Estimates, from a fitted model

For each compound: ML-estimated formation enthalpy [eV atom⁻¹]; ML-estimated compression modulus [gigapascals]; ML-estimated atomic volume [Å^3]
NdCd2 -0.41 55 25.1
CaGaSiO4F -3.1 124 11.23
ScCo2Ge -0.61 158 13.29
LiMo2PO9 -2.2 43.5 12.89
Y2Te3S12 -0.67 23.7 25.2
La2.9Te0.1Ga5O12 -2.8 135 13.33
Pd5Ge -0.31 175 14.68
InHg4As2.7Br3.3 -0.42 25.8 28.0